Predictions of a model fitted to DFT for known or invented materials (not simulated directly)

* tetragonal B8Cu4H16I4S4 (space group P4/n): ML-r2SCAN+rVV10 formation energy per atom -0.19 eV atom⁻¹
* amorphous S62Ta38 oxide: ML-r2SCAN with HSE06's shift (remark: a learned potential made the glass; this method failed a lab check) predicted Tauc-plot optical bandgap 4.65 eV
* cubic Mg2O3V (space group Fm-3m): ML-r2SCAN+U and HSE06 ion-clamped dielectric constant 3.64
* β-B3Si, V(B) defect: ML-r2SCAN with HSE06 band edges (remark: further charges may be stable) trap level Et − Ev (+1/0) 1.05 eV
* tetragonal Ga3Pr5 (100) surface (space group P4/ncc): ML-DFT (r2SCAN) work function 2.89 eV
* CaHfSiO5 (space group C2/c), (110) surface, from the bulk band edges: ML-DFT (r2SCAN) IP 7.27 eV
* tetragonal ordered GaSb0.75As0.25 (space group I-42m), Ne(i) defect: an ML model of the study of a defect (r2SCAN+rVV10, against HSE06's band edges) (remark: further charges may be stable) formation energy of the defect with the Fermi level at mid-gap, under growth conditions that favour it 1.62 eV
* Si2O3(OH) (space group Pmc21): ML-r2SCAN+U CBM effective mass 0.76 m₀
* C16H10ClN3O2Zn (space group P21/m): ML-r2SCAN+rVV10 (remark: without LO-TO splitting) highest optical phonon frequency at Γ 3318 cm-1
* tetragonal MoSnV2 (space group P4/mmm): ML-DFT (r2SCAN) G 91 GPa
* orthorhombic B2LiNdO6Rb2 (space group Pbcm): ML-DFT (r2SCAN) formation energy per atom -2.71 eV atom⁻¹
* BaSi4O9 (space group P-6c2), La on Ba's site: ML-DD-RSH-CAM (remark: further charges may be stable) trap level Et − Ev (+1/0) 6.45 eV